Surrogate-model predictions

Q: What does ML-HSE06 give for a complex of F in an interstitial position and Li in an interstitial position in alpha-quartz O$_2$Si (remark: shallow levels aren't counted)?
A: The (+1/0) charge transition level above the VBM is 0.77 eV.

Q: What does ML-predicted HSE06 give for a complex of Al at the Ga position and F in an interstitial position in monoclinic Ga$_2$O$_3$ (remark: shallow levels aren't counted)?
A: The (+1/0) charge transition level above the VBM is 0.58 eV.

Q: What does surrogate HSE06 give for B on Al's site next to Mn on Al's site in wurtzite AlN (P63mc) (remark: shallow levels aren't counted)?
A: The (+2/+1) charge transition level above the VBM is 0.84 eV.

Task: estimate the ML-estimated HSE06 result for Ge on Al's site next to interstitial Be in α-Al2O3 (R-3c) (remark: shallow levels aren't counted).
Answer: (+1/-1) charge transition level above the VBM 6.31 eV

Task: estimate the surrogate HSE06 result for a complex of S at the O position and W at the Hf position in monoclinic ordered Hf$_{0.5}$Zr$_{0.5}$O$_2$ (Pc, No. 7) (ordered mixed crystal) (remark: shallow levels aren't counted).
Answer: (+6/+4) charge transition level above the VBM 1.22 eV

Q: What does ML-HSE06 give for a complex of Ca at the Si position and F at the O position in zircon (O$_4$SiZr) (remark: shallow levels aren't counted)?
A: The (+1/-1) charge transition level above the VBM is 1.5 eV.

Task: estimate the ML-estimated HSE06 result for a complex of Cl at the O position and F in an interstitial position in hafnon (HfO$_4$Si) (remark: shallow levels aren't counted).
Answer: (+1/0) charge transition level above the VBM 1.22 eV

Task: estimate the estimated HSE06 result for a complex of Sn at the Si position and Li in an interstitial position in sinoite (N$_2$OSi$_2$) (remark: shallow levels aren't counted).
Answer: (+1/-1) charge transition level above the VBM 3.83 eV

Q: What does surrogate HSE06 give for a complex of a substitutional B impurity and a substitutional Co impurity in cubic diamond (C) (remark: shallow levels aren't counted)?
A: The (-1/-2) charge transition level above the VBM is 4.94 eV.

Q: What does ML-estimated HSE06 give for a complex of O at the Ge position and Mn in an interstitial position in zincblende Si$_{0.5}$Ge$_{0.5}$ (ordered mixed crystal) (remark: shallow levels aren't counted)?
A: The (0/-1) charge transition level above the VBM is 0.95 eV.

Task: estimate the surrogate HSE06 result for a complex of As at the O position and In at the Hf position in monoclinic HfO$_2$ (remark: shallow levels aren't counted).
Answer: (+2/+1) charge transition level above the VBM 2.43 eV

Q: What does ML-predicted HSE06 give for a complex of Cu at the In position and Hf at the In position in bixbyite In$_2$O$_3$ (Ia$\bar{3}$, No. 206) (remark: shallow levels aren't counted)?
A: The (0/-1) charge transition level above the VBM is 1.44 eV.

Q: What does ML-estimated HSE06 give for a complex of Ag at the Be position and C at the Be position in wurtzite BeO (remark: shallow levels aren't counted)?
A: The (-3/-5) charge transition level above the VBM is 9.09 eV.

Task: estimate the estimated HSE06 result for a complex of B at the Zn position and W at the In position in monoclinic indium gallium zinc oxide (InGaZnO$_4$) (P2/m, No. 10) (ordered mixed crystal) (remark: shallow levels aren't counted).
Answer: (+4/+3) charge transition level above the VBM 1.87 eV

Task: estimate the ML-HSE06 result for a complex of S at the Si position and Ni in an interstitial position in 4H-CSi (remark: shallow levels aren't counted).
Answer: (+1/0) charge transition level above the VBM 2.16 eV

Q: What does ML-estimated HSE06 give for F on O's site next to Re on Zr's site in monoclinic ZrO2 (P21/c) (remark: shallow levels aren't counted)?
A: The (+1/0) charge transition level above the VBM is 4.49 eV.

Task: estimate the ML-predicted HSE06 result for a complex of Al at the Mg position and Zr at the Mg position in periclase (MgO) (remark: shallow levels aren't counted).
Answer: (+2/+1) charge transition level above the VBM 5.09 eV

Task: estimate the ML-predicted HSE06 result for a complex of a substitutional In impurity and a substitutional Re impurity in diamond-cubic Ge (remark: shallow levels aren't counted).
Answer: (+1/0) charge transition level above the VBM 0.52 eV

Task: estimate the surrogate HSE06 result for Zr on Ga's site next to interstitial Ga in wurtzite GaN (P63mc) (remark: shallow levels aren't counted).
Answer: (+1/0) charge transition level above the VBM 2.83 eV

Q: What does ML-predicted HSE06 give for a complex of As at the Y position and Fe at the Y position in C-type O$_3$Y$_2$ (remark: shallow levels aren't counted)?
A: The (+4/+3) charge transition level above the VBM is 0.01 eV.

Task: estimate the estimated HSE06 result for a complex of Ti at the La position and an O self-interstitial in hexagonal La$_2$O$_3$ (P$\bar{3}$m1, No. 164) (remark: shallow levels aren't counted).
Answer: (+1/-1) charge transition level above the VBM 1.85 eV

Task: estimate the ML-estimated HSE06 result for Mg on Zn's site next to Nb on Zn's site in wurtzite ZnO (P63mc) (remark: shallow levels aren't counted).
Answer: (+2/+1) charge transition level above the VBM 2.01 eV

Q: What does ML-predicted HSE06 give for a complex of Ga at the W position and Ta at the W position in 2H-Se$_2$W (remark: shallow levels aren't counted)?
A: The (0/-1) charge transition level above the VBM is 0.46 eV.

Task: estimate the ML-estimated HSE06 result for a complex of Zn at the B position and H in an interstitial position in hexagonal BN (remark: shallow levels aren't counted).
Answer: (0/-2) charge transition level above the VBM 4.6 eV